Approximate values: calculated results with some random noise added.

If you need the (0/-2) thermodynamic transition level above the valence band edge for B at the Ge position complexed with interstitial H (B_Ge–H_i) in zinc blende Si0.5Ge0.5 (ordered alloy), approximate r²SCAN gives about 0.65 eV.
Applied to Ga at the Sn position complexed with N at the O position (Ga_Sn–N_O) in rutile stannic oxide (remark: Ga_Sn–N_O(+3) has rearranged away from the named sites), approximate r²SCAN gives the (+3/-1) thermodynamic transition level above the valence band edge as 0.42 eV.
The short answer is that the approximate r²SCAN (+2/0) thermodynamic transition level above the valence band edge for Te on As's site next to interstitial H in zinc-blende GaAs (F-43m) is 0.56 eV.
For a Sr-site vacancy complexed with a Sr-site vacancy (V_Sr–V_Sr) in tetragonal strontium titanium oxide (I4/mcm, tetragonal) (remark: sensitive to the host's soft mode; the perfect host can distort, which the reference lacks; the host may rearrange around v_Sr–v_Sr(0); the host may rearrange around v_Sr–v_Sr(-1)), the (0/-1) thermodynamic transition level above the valence band edge expected from approximate HSE is 0.85 eV.
In approximate r²SCAN, the (-2/-3) thermodynamic transition level above the valence band edge associated with Cl on O's site next to Hf on Al's site in alpha-Al2O3 (R-3c) (remark: the host may rearrange around Cl_O–Hf_Al(-2); the host may rearrange around Cl_O–Hf_Al(-3); some electrons of Cl_O–Hf_Al(-3) may be the host's own; a lower state of Cl_O–Hf_Al(-3) may be missing) is about 6.34 eV.
The table lists the approximate HSE (-3/-4) thermodynamic transition level above the valence band edge for Mg at the Hf position complexed with Ti at the Hf position (Mg_Hf–Ti_Hf) in hafnium dioxide (Pca2_1, orthorhombic) (remark: Mg_Hf–Ti_Hf(-4) may not be converged) as 6.20 eV.
With approximate PBE0, the (0/-3) thermodynamic transition level above the valence band edge for N on O's site next to a vacancy of Sc in cubic Sc2O3 (Ia-3) is 3.7 eV.
The value we adopt for the approximate HSE (-1/-2) thermodynamic transition level above the valence band edge of C at the N position complexed with Mg at the Ga position (C_N–Mg_Ga) in wurtzite gallium(III) nitride (P6_3mc, hexagonal) is about 2.2 eV.
Our approximate HSE estimate of the (+1/0) thermodynamic transition level above the valence band edge for Cl at the C position complexed with a Si-site vacancy (Cl_C–V_Si) in 4H-carborundum is 1.6 eV.
We consider Ge on Si's site next to interstitial Ni in diamond cubic Si (Fd-3m) (remark: Ge_Si–Ni_i(+1) is lower with its parts further apart; Ge_Si–Ni_i(0) is lower with its parts further apart), for which the approximate HSE (+1/0) thermodynamic transition level above the valence band edge is 0.1 eV.
